# Predictions of a model fitted to DFT for materials that may not exist

KCdB₃Sb₆O₂₁ (space group P1̄) by ML-r²SCAN → cohesive energy 4.77 eV/atom
C8H8Cl3N3O4S2 (space group P1) by ML-r2SCAN+rVV10 → cohesive energy 4.45 eV/atom
La₃Cu₃Mg (space group Cmcm) by ML-r²SCAN → cohesive energy 3.74 eV/atom
Sr3CaPa2O12 (space group P-1) by ML-r²SCAN → cohesive energy 5.94 eV/atom
Ba₄CoAsS₃ (space group P6₃/mmc) by ML-r²SCAN → cohesive energy 4.52 eV/atom
Ba4Zn3Si20 (space group Pm-3n) by ML-r²SCAN → cohesive energy 4.10 eV/atom
YMg₉Zn₂ (space group I4₁/amd) by ML-r²SCAN → cohesive energy 1.91 eV/atom
Hf₃GeO₈ (space group C2/c) by ML-r²SCAN → cohesive energy 7.12 eV/atom
Ba₆MgF₁₄ (space group R3̄) by ML-r²SCAN → cohesive energy 5.34 eV/atom
YTi₃ZnIr (space group Pmn2₁) by ML-r²SCAN → cohesive energy 4.91 eV/atom
Li₂WO₂Cl₄ (space group Imm2) by ML-r²SCAN → cohesive energy 4.29 eV/atom
Pd₈Al₃ (space group Pma2) by ML-r²SCAN → cohesive energy 4.69 eV/atom
TaVO5 (space group C2/c) by ML-r2SCAN+rVV10 → cohesive energy 6.74 eV/atom
Nd₄MgBeSe₈ (space group P1) by ML-r²SCAN → cohesive energy 4.90 eV/atom
Sr2Pd4InSn3 (space group P-4m2) by ML-r²SCAN → cohesive energy 3.95 eV/atom
RaEuO2 (space group R-3m) by ML-r²SCAN → cohesive energy 5.14 eV/atom
Sc₂Rh₂Ag (space group Immm) by ML-r²SCAN → cohesive energy 5.01 eV/atom
La21Fe13Ge37 (space group P-6c2) by ML-r²SCAN → cohesive energy 4.69 eV/atom
Y3Mg3IrCuAg (space group P-6) by ML-r²SCAN → cohesive energy 3.88 eV/atom
Ba3Ag5Po3Br5 (space group P-1) by ML-r²SCAN → cohesive energy 3.31 eV/atom
Sr₂NbCu₃O₆ (space group P4/mmm) by ML-r²SCAN → cohesive energy 5.31 eV/atom
Y₄YbRh (space group F4̄3m) by ML-r²SCAN → cohesive energy 4.37 eV/atom
Sr₆Cu₂Ag (space group Immm) by ML-r²SCAN → cohesive energy 2.41 eV/atom
Na₂Ga₄Ge₃O₄F₁₄ (space group P312) by ML-r²SCAN → cohesive energy 4.39 eV/atom